Approximate values from a learned model (not simulated directly)

Within ML-HSE06+SOC, the junction between Ge and AlSb0.5625P0.4375, (001) orientation, at the in-plane lattice constant of InP (remark: this method failed a lab check) is found to have a band offset VBM(Ge) − VBM(AlP0.4375Sb0.5625) of 0.8 eV.
The (112) face of CaAgVO4 [Pnma] was studied in ML-r2SCAN meta-GGA, where its ionisation energy equals 6.1 eV.
Within ML-r²SCAN+rVV10, AgMg(110) on Al2O3(0001) (corundum structure) (remark: this method failed a lab check) is found to have a separation work of 1.5 J/m^2.
ZnAl2Se4 [I-4] was studied in ML-r2SCAN meta-GGA (remark: without LO-TO splitting), where its ω_max(Γ) equals 375 cm-1.
The (11-20) face of Sn3Ge4Si [R3m] was studied in an ML model of the study of adsorption in HSE06 (starting from r²SCAN's structures), where its HSE06 adsorption energy of CO equals -0.6 eV.
The (001) surface of Zr4CoRe2NiB6 [Pmma] was studied in ML-r2SCAN meta-GGA, where its surface energy equals 2.8 J/m^2.
trigonal ZrS2(0001) on top of trigonal PtSe2(0001), fit 2 was studied in ML-r²SCAN+rVV10 (remark: this method failed a lab check), where its ideal work of separation (W_sep) equals 0.3 J/m^2.
Within ML-HSE06 hybrid DFT, H_i in orthorhombic dicalcium stannide (remark: further charges may be stable) is found to have a (0/−) CTL above the VBM of 0.0 eV.
Within ML-r²SCAN+D4, Y2Te2S [R-3m] is found to have an estimated bandgap energy of 1.1 eV.
CuBe2BS4 [Pnma] was studied in ML-r²SCAN+rVV10, where its hole eff. mass equals 1.3 m_0.
Within ML-r²SCAN+U and HSE06, K3Co(CO3)2Cl [Fd-3] is found to have a static dielectric constant ε0 of 6.1.
The (10-14) surface of Ba18Ti2Al15N4 [R-3m] was studied in ML-r2SCAN meta-GGA, where its work function Φ equals 2.3 eV.
amorphous Fe64Cu19Y17 was studied in ML-r2SCAN meta-GGA (remark: a learned potential made the glass), where its density equals 6.9 g/cm³.
Ba6CaH12 [R-3] was studied in ML-r2SCAN meta-GGA, where its enthalpy of formation equals -0.5 eV atom⁻¹.
The (150) face of CaLa2Te4 [Cmcm] was studied in ML-r²SCAN+rVV10, where its surface energy equals 0.5 J/m^2.
SrAu2SnS4 [I222] was studied in ML-r2SCAN meta-GGA, where its hole eff. mass equals 0.5 m_0.
Within ML-r²SCAN+rVV10, a single Sb ↔ Zn site swap in Zn3Sb2P4 [Pna2_1] (charge: 0) is found to have a formation energy of a close antisite pair of 1.9 eV.
Within ML-r2SCAN meta-GGA, amorphous Si96Sr4 oxide (remark: a learned potential made the glass) is found to have a formation energy of -2.9 eV atom⁻¹.
Within ML-DD-RSH-CAM, Li_Mg in Mg4MnS5 [I-4m2] (remark: further charges may be stable) is found to have a (0/−) CTL above the VBM of 1.5 eV.
Zr4Al2FeBiHO [P3m1] was studied in ML-r2SCAN meta-GGA, where its free-carrier plasma frequency equals 1.6 eV.
Within ML-r²SCAN+rVV10, γ-AgI(110) on top of orthorhombic BaMgF4(010) (remark: this method failed a lab check) is found to have an ideal work of separation (W_sep) of 0.2 J/m^2.
Within an ML model of a dielectric-dependent hybrid+SOC, the junction between La0.5Y0.5Al0.25In0.75O3 and LaScO3, (001) orientation, at the in-plane lattice constant of PrScO3 (remark: this method failed a lab check) is found to have a band offset VBM(La0.5Y0.5Al0.25In0.75O3) − VBM(LaScO3) of 0.1 eV.
Fe2Ge3O8 [P4_332] was studied in ML-r²SCAN0, where its ε_inf equals 3.5.
Within ML-HSE06+SOC, the junction between GaSb and In0.875Ga0.125As0.25P0.75, (001) orientation, at the in-plane lattice constant of In0.375Al0.625As (remark: this method failed a lab check) is found to have a band offset VBM(GaSb) − VBM(In0.875Ga0.125As0.25P0.75) of 1.2 eV.